# A fitted model's guesses for possibly hypothetical materials (not simulated directly)

Fm-3m AgBr(100) on P4/nmm ThOTe(001) was studied in ML-r2SCAN+rVV10 with HSE06 band edges, where its valence-band offset (AgBr minus ThOTe) equals -0.20 eV.
Within ML-r2SCAN+rVV10 with HSE06 band edges, LaTaO₄(001) (P2₁/c) covered by BaHBr(001) (P4/nmm), coincidence cell 2 is found to have a valence-band offset (BaHBr minus LaTaO₄) of 1.21 eV.
Within ML-r2SCAN+rVV10 with HSE06 band edges, Ga₂O₃(01-12) (R-3c) covered by Rb₃AuO(110) (Pm-3m), coincidence cell 2 is found to have a valence-band offset (Rb₃AuO minus Ga₂O₃) of 3.19 eV.
ZnF₂(101) (P4₂/mnm) covered by LaYO₃(110) (Pnma), coincidence cell 3 was studied in ML-r2SCAN+rVV10 with HSE06 band edges, where its valence-band offset (LaYO₃ minus ZnF₂) equals 2.10 eV.
Within ML-r2SCAN+rVV10 with HSE06 band edges, P63/mmc MoS2(0001) on Fm-3m PbTe(100) is found to have a valence-band offset (MoS₂ minus PbTe) of -0.85 eV.
LuNbO₄(110) (C2/c) covered by SnO(001) (P4/nmm), coincidence cell 3 was studied in ML-r2SCAN+rVV10 with HSE06 band edges, where its valence-band offset (SnO minus LuNbO₄) equals 2.28 eV.
Within ML-r2SCAN+rVV10 with HSE06 band edges, F-43m NbRuSb(110) on Fm-3m KH(100) is found to have a valence-band offset (NbRuSb minus KH) of 3.21 eV.
Within ML-r2SCAN+rVV10 with HSE06 band edges, HgCdTe₂(100) (P-4m2) [zincblende (110)] covered by Te(10-10) (P3₁21) is found to have a valence-band offset (Te minus HgCdTe₂) of 0.33 eV.
MgSe₂(100) (Pa-3) covered by AlAs(100) (F-43m) was studied in ML-r2SCAN+rVV10 with HSE06 band edges, where its valence-band offset (AlAs minus MgSe₂) equals 0.13 eV.
Within ML-r2SCAN+rVV10 with HSE06 band edges, Si(110) (Fd-3m) covered by Sr₂Ta₂O₇(010) (Cmcm) is found to have a valence-band offset (Sr₂Ta₂O₇ minus Si) of -3.67 eV.
BeTe(110) (F-43m) covered by TiO₂(101) (P4₂/mnm) was studied in ML-r2SCAN+rVV10 with HSE06 band edges, where its valence-band offset (TiO₂ minus BeTe) equals -2.75 eV.
MoTe₂(0001) (P6₃/mmc) covered by GeO₂(10-10) (P3₁21) was studied in ML-r2SCAN+rVV10 with HSE06 band edges, where its valence-band offset (GeO₂ minus MoTe₂) equals -3.70 eV.
Within ML-r2SCAN+rVV10 with HSE06 band edges, MoS₂(0001) (P6₃/mmc) covered by BaZnO₂(10-10) (P3₁21) is found to have a valence-band offset (BaZnO₂ minus MoS₂) of -0.38 eV.
P63/mmc CuAlO2(10-10) on Ibam SiS2(010) was studied in ML-r2SCAN+rVV10 with HSE06 band edges, where its valence-band offset (CuAlO₂ minus SiS₂) equals 1.00 eV.
P212121 GeF2(100) on Amm2 La4O4Se3(110) was studied in ML-r2SCAN+rVV10 with HSE06 band edges, where its valence-band offset (GeF₂ minus La₄O₄Se₃) equals -1.33 eV.
P4/nmm LaSF(001) on I-4 ZnAl2Se4(100) was studied in ML-r2SCAN+rVV10 with HSE06 band edges, where its valence-band offset (LaSF minus ZnAl₂Se₄) equals 0.18 eV.
CaSnF₆(01-12) (R-3) covered by Ge₂Sb₂Te₅(0001) (P-3m1) was studied in ML-r2SCAN+rVV10 with HSE06 band edges, where its valence-band offset (Ge₂Sb₂Te₅ minus CaSnF₆) equals 6.58 eV.
SrCuAs(10-10) (P6₃/mmc) covered by CsF(100) (Fm-3m), coincidence cell 2 was studied in ML-r2SCAN+rVV10 with HSE06 band edges, where its valence-band offset (CsF minus SrCuAs) equals -5.45 eV.
Within ML-r2SCAN+rVV10 with HSE06 band edges, BaZrO₃(100) (Pm-3m) covered by HfS₂(0001) (P-3m1) is found to have a valence-band offset (HfS₂ minus BaZrO₃) of -0.39 eV.
InI(111) (Cmcm) covered by CrBr₃(0001) (R-3) was studied in ML-r2SCAN+rVV10 with HSE06 band edges, where its valence-band offset (CrBr₃ minus InI) equals -2.39 eV.
Within ML-r2SCAN+rVV10 with HSE06 band edges, GaSe(0001) (P6₃/mmc) covered by YNiSb(110) (F-43m) is found to have a valence-band offset (YNiSb minus GaSe) of 1.42 eV.
Sr₃SiO₅(101) (P4/ncc) covered by ZnSiN₂(100) (Pna2₁) was studied in ML-r2SCAN+rVV10 with HSE06 band edges, where its valence-band offset (ZnSiN₂ minus Sr₃SiO₅) equals 0.49 eV.
Within ML-r2SCAN+rVV10 with HSE06 band edges, AlP(110) (F-43m) covered by NaInSe₂(10-14) (R-3m) is found to have a valence-band offset (NaInSe₂ minus AlP) of -0.52 eV.
Within ML-r2SCAN+rVV10 with HSE06 band edges, Bi₂Te₂S(0001) (R-3m) covered by CuBSe₂(101) (I-42d) is found to have a valence-band offset (CuBSe₂ minus Bi₂Te₂S) of 0.45 eV.
Within ML-r2SCAN+rVV10 with HSE06 band edges, HfO₂(010) (Pbca) covered by Ca₂Sn(100) (Pnma) is found to have a valence-band offset (Ca₂Sn minus HfO₂) of 5.14 eV.
Li₃N(11-20) (P6/mmm) covered by LiZnP(110) (F-43m), coincidence cell 2 was studied in ML-r2SCAN+rVV10 with HSE06 band edges, where its valence-band offset (LiZnP minus Li₃N) equals 0.69 eV.
Within ML-r2SCAN+rVV10 with HSE06 band edges, P213 FeSi(110) on P21/c La2SiO5(010) is found to have a valence-band offset (FeSi minus La₂SiO₅) of 2.87 eV.
F-43m ScNiSb(110) on Pm-3m SrTiO3(110) was studied in ML-r2SCAN+rVV10 with HSE06 band edges, where its valence-band offset (ScNiSb minus SrTiO₃) equals 3.29 eV.
Within ML-r2SCAN+rVV10 with HSE06 band edges, HfO₂(100) (P4₂/nmc) covered by ZnPdF₆(01-12) (R-3) is found to have a valence-band offset (ZnPdF₆ minus HfO₂) of -2.41 eV.
P-31m BaSb2O6(10-12) on R-3m Bi2Te3(0001) was studied in ML-r2SCAN+rVV10 with HSE06 band edges, where its valence-band offset (BaSb₂O₆ minus Bi₂Te₃) equals -2.81 eV.
Within ML-r2SCAN+rVV10 with HSE06 band edges, I4/mcm KN3(100) on I-42d CuInS2(101) is found to have a valence-band offset (KN₃ minus CuInS₂) of -1.80 eV.
Within ML-r2SCAN+rVV10 with HSE06 band edges, Pa-3 MgTe2(100) on R-3m Bi2Te2Se(0001) is found to have a valence-band offset (MgTe₂ minus Bi₂Te₂Se) of -0.07 eV.